Surrogate-model predictions

monoclinic ZrO2 (P21/c), substitutional Al on the Zr sublattice paired with Si replacing a Zr atom by surrogate HSE06 -> pair binding energy (Al_Zr(0) + Si_Zr(+1) → Al_Zr–Si_Zr(+1)) 0.81 eV
hexagonal La2O3 (P-3m1), Sr on the La sublattice as a nearest neighbour of the Mg_La substitutional defect by ML-predicted HSE06 -> binding energy of the -2 complex 0.03 eV
monoclinic HfO2, nitrogen substituting for oxygen next to a missing hafnium atom by ML-estimated HSE06 -> binding energy (positive if they attract) (N_O(+3) + v_Hf(0) → N_O–v_Hf(+3)) 5.97 eV
hafnon, HfSiO4, Sn replacing a Hf atom next to interstitial H by ML-predicted HSE06 (remark: shallow levels aren't counted) -> transition level above valence band (+1/-1) 4.34 eV
SiC (F-43m), N_int with charge -1, 3C by surrogate HSE06 -> hopping barrier for long-range diffusion 2.45 eV
α-Al2O3, nearest-neighbour configuration of the Mn_i defect and an interstitial Cl atom by surrogate HSE06 (remark: shallow levels aren't counted) -> E(+1/0) − E_VBM 4.3 eV
alpha-quartz GeO2 (P3121), Sn substituting for Ge immediately neighbouring the O interstitial by ML-HSE06 (remark: shallow levels aren't counted) -> E(-1/-2) − E_VBM 3.85 eV
α-quartz SiO2, As_Si substitutional defect as a nearest neighbour of Li at an interstitial site by surrogate HSE06 -> energy gain upon As_Si(-1) + Li_i(+1) → As_Si–Li_i(0) 1.79 eV